HfRhSb (F-43m) / ML-r2SCAN / effective mass (holes): 0.5 m0
Hg3Cd4O6(OH)Br (P2/m) / ML-r²SCAN+rVV10 / E_f: -0.9 eV per atom
MgZrNiRh (P321) / ML-r2SCAN / room-temperature resistivity: 27 μΩ-cm
La2PdZn3 (Fmmm), pair of Zn_Pd and Pd_Zn antisite defects, charge: 0 / ML-r2SCAN / energy cost of swapping two nearby atoms: 0.1 eV
rhombohedral GeTe (11-20) on Bi4Si3O12 (110) / ML-r²SCAN+rVV10 with HSE06 band edges / valence band offset Ev(film) − Ev(substrate): 3.1 eV
BaIr (1 0 3) surface (I41md) / ML-RPBE / *CO adsorption energy ΔE from RPBE: -1.9 eV
Sc3Te3Se (I4132) / ML-r²SCAN+rVV10 / E_f: -1.5 eV per atom
interface between ZrNi2Si2 and GaAs (110) / ML-r2SCAN / interfacial energy: 1.1 J/m^2